Estimates, from a fitted model

Columns: ML-estimated band gap energy [electronvolts]; ML-estimated volume per atom [Å³]
Cs8Ho6CdIr2Se17 = 1.65, 31.6
CuIn₀.₀₆Al₀.₉₄S₂ = 3.28, 18.64
Pb0.98In0.02S = 0.48, 26.1
BeH₄C₂S₆ = 3.13, 16.47
FeN₃SeO₃ = 2.76, 14.75
Li₁.₈Na₀.₂TeS₃ = 2.01, 21.1
Bi₁.₄Sb₀.₆Se₃ = 0.71, 27.9
SnHg₇As₄Br₆ = 1.60, 28.2
I-42m AgHg2GaS4 = 1.31, 23.2
Ba₀.₂Sr₀.₈TeMo₂O₉ = 3.12, 14.16
Cs₂Sn₀.₉₉Te₀.₀₁Br₆ = 2.93, 35.6
TeCl2 = 2.32, 29.7
S₃Cl₈ = 3.15, 27.5
Sr₂LaNbO₆ = 3.99, 14.84
LiBiSe2 = 0.21, 24.1
Tl₂LiNbS₄ = 2.37, 25.3
Cr0.8Mg0.2O4Re = 0.72, 10.44
SrZn₀.₂Cd₀.₈SnS₄ = 2.69, 25.6
K₂Ga₃CuS₆ = 2.44, 23.2
CuAs₂PbSe₆ = 1.12, 25.0
CaCl₁.₆F₀.₄ = 7.60, 22.1
P2₁/c BiCl₂.₉₇Br₀.₀₃ = 3.35, 27.1
Sr1.6Ba0.4CoAg1.86S2O2 = 1.78, 17.57
Cs2SeI6 = 1.30, 42.6